Estimated by a model fitted to DFT

Within ML-estimated r²SCAN+rVV10, P63/mcm Hf5Al3N(10-11) on Im-3m Ta(110) is found to have a work of separation of 3.71 J/m².